Neural-network predictions for known or invented materials (not simulated directly):

## amorphous Si$_{0.93}$Mg$_{0.07}$O$_{1.05}$N$_{0.59}$
an ML model of a learned potential results
density: 2.6 g/cm³

## amorphous Si$_{33}$Sb$_{15}$Se$_{29}$S$_{23}$ (at.%)
an ML model of a learned potential results
density: 3.1 g/cm³

## amorphous As86Y14 oxynitride with 28% N
an ML model of a learned potential results
density: 4.3 g/cm³

## amorphous As30Sb13Se25Te32
an ML model of a learned potential results
density: 5.1 g/cm³

## amorphous Al$_{0.54}$Ti$_{0.46}$O$_{1.46}$N$_{0.18}$
an ML model of a learned potential results
density: 3.7 g/cm³

## amorphous SiO$_{2}$–Al$_{2}$O$_{3}$–Y$_{2}$O$_{3}$ (83 mol% SiO$_{2}$, 12.3 mol% Al$_{2}$O$_{3}$, 4.7 mol% Y$_{2}$O$_{3}$)
an ML model of a learned potential results
density: 2.5 g/cm³

## amorphous Al$_{0.58}$Si$_{0.42}$O$_{1.24}$N$_{0.31}$
an ML model of a learned potential results
density: 2.8 g/cm³

## amorphous As$_{8}$Sb$_{9}$Se$_{83}$ (at.%)
an ML model of a learned potential results
density: 4.4 g/cm³

## amorphous Ga$_{6}$Si$_{18}$Te$_{76}$ (at.%)
an ML model of a learned potential results
density: 4.8 g/cm³

## amorphous Ga$_{11}$Sb$_{45}$Te$_{44}$ (at.%)
an ML model of a learned potential results
density: 5.9 g/cm³

## amorphous Al$_{2}$O$_{3}$–Ta$_{2}$O$_{5}$–SiO$_{2}$ (42.6 mol% Al$_{2}$O$_{3}$, 31.3 mol% Ta$_{2}$O$_{5}$, 26.1 mol% SiO$_{2}$)
an ML model of a learned potential results
density: 4.6 g/cm³

## amorphous Sr54La41Si5 oxide
an ML model of a learned potential results
density: 4.9 g/cm³

## amorphous SiO$_{2}$–La$_{2}$O$_{3}$ (81 mol% SiO$_{2}$, 19 mol% La$_{2}$O$_{3}$)
an ML model of a learned potential results
density: 3.6 g/cm³

## amorphous Si$_{0.57}$La$_{0.35}$Mg$_{0.08}$O$_{1.57}$N$_{0.12}$
an ML model of a learned potential results
density: 4.0 g/cm³

## amorphous As40Si30S19Se11
an ML model of a learned potential results
density: 3.3 g/cm³

## amorphous As20Si17Ge10Te47Se6
an ML model of a learned potential results
density: 4.6 g/cm³

## amorphous SiO$_{2}$–Al$_{2}$O$_{3}$–Sc$_{2}$O$_{3}$ (55.1 mol% SiO$_{2}$, 24.6 mol% Al$_{2}$O$_{3}$, 20.3 mol% Sc$_{2}$O$_{3}$)
an ML model of a learned potential results
density: 2.8 g/cm³

## amorphous Al$_{2}$O$_{3}$–SiO$_{2}$–MgO (39.9 mol% Al$_{2}$O$_{3}$, 43.4 mol% SiO$_{2}$, 16.8 mol% MgO)
an ML model of a learned potential results
density: 2.7 g/cm³

## amorphous Ge$_{12}$Si$_{12}$Sb$_{5}$Te$_{71}$ (at.%)
an ML model of a learned potential results
density: 5.1 g/cm³

## amorphous As12S88
an ML model of a learned potential results
density: 2.2 g/cm³

## amorphous Al$_{2}$O$_{3}$–Y$_{2}$O$_{3}$–SiO$_{2}$–La$_{2}$O$_{3}$ (40.4 mol% Al$_{2}$O$_{3}$, 39.4 mol% Y$_{2}$O$_{3}$, 16.5 mol% SiO$_{2}$, 3.7 mol% La$_{2}$O$_{3}$)
an ML model of a learned potential results
density: 4.1 g/cm³

## amorphous Ge20S59Se21
an ML model of a learned potential results
density: 2.7 g/cm³

## amorphous Ge33Si17S30Te20
an ML model of a learned potential results
density: 3.5 g/cm³

## amorphous Ge$_{25}$Te$_{27}$S$_{48}$ (at.%)
an ML model of a learned potential results
density: 3.6 g/cm³

## amorphous Ge10Si19Te25Se46
an ML model of a learned potential results
density: 3.9 g/cm³

## amorphous MgO–SiO$_{2}$–Ta$_{2}$O$_{5}$ (50 mol% MgO, 36.4 mol% SiO$_{2}$, 13.6 mol% Ta$_{2}$O$_{5}$)
an ML model of a learned potential results
density: 4.3 g/cm³

## amorphous Sr52Sb41Mg7 oxide
an ML model of a learned potential results
density: 4.4 g/cm³

## amorphous Si$_{0.63}$Mg$_{0.32}$Y$_{0.05}$O$_{1.51}$N$_{0.1}$
an ML model of a learned potential results
density: 2.7 g/cm³

## amorphous Si$_{0.49}$Ta$_{0.41}$Y$_{0.1}$O$_{1.08}$N$_{0.72}$
an ML model of a learned potential results
density: 5.4 g/cm³

## amorphous Ge$_{16}$Si$_{24}$As$_{45}$Se$_{15}$ (at.%)
an ML model of a learned potential results
density: 4.2 g/cm³

## amorphous Ga$_{29}$Ge$_{30}$Se$_{41}$ (at.%)
an ML model of a learned potential results
density: 4.7 g/cm³

## amorphous Ge$_{18}$S$_{82}$ (at.%)
an ML model of a learned potential results
density: 2.2 g/cm³